Estimated by a model fitted to DFT

surrogate r²SCAN+rVV10 predicts that Sc2O2S(0001) on a TiO2(100) (P4_2/mnm) substrate has a work of separation per unit area of 1.12 J/m2.
surrogate r²SCAN+rVV10 predicts that Pm-3m ScRh3(110) on F-43m BN(110) (remark: this method failed a lab check: work of separation) has a work of separation per unit area of 1.99 J/m2.
surrogate r²SCAN+rVV10 gives K(110) on a SiGe(110) substrate (remark: this method failed a lab check: work of separation) a work of separation per unit area of 1.1 J/m2.
surrogate r²SCAN+rVV10 predicts that Ag(110) on a Hf(10-11) substrate has a work of separation per unit area of 3.04 J/m2.
surrogate r²SCAN+rVV10 predicts that AgCd2GaS4(010) on a trigonal La2O3(0001) substrate has a work of separation per unit area of 0.92 J/m2.
surrogate r²SCAN+rVV10 predicts that AgLaOS(001) on a CuInO2(11-20) substrate has a work of separation per unit area of 1.16 J/m2.
surrogate r²SCAN+rVV10 gives a film of Ni(001) on Y2O3(110) (remark: this method failed a lab check: a work of adhesion's change between two substrates) an interface separation energy of 1.66 J/m2.
surrogate r²SCAN+rVV10 gives NbIr(110) on a Ba3P4(010) substrate (remark: this method failed a lab check: work of separation) a work of separation per unit area of 2.27 J/m2.
surrogate r²SCAN+rVV10 predicts that Fe(110) on a Ni2Si(001) substrate has a work of separation per unit area of 4.21 J/m2.
surrogate r²SCAN+rVV10 predicts that HoTe(100) on a Co2Al9(001) substrate has a work of separation per unit area of 1.76 J/m2.
surrogate r²SCAN+rVV10 gives Im-3m Mo(111) on P-3m1 Pd3P2S8(0001) (remark: this method failed a lab check: work of separation) a work of separation per unit area of 2.27 J/m2.
surrogate r²SCAN+rVV10 gives Hf5Te4(100) on a ZrB12(110) substrate a work of separation per unit area of 1.99 J/m2.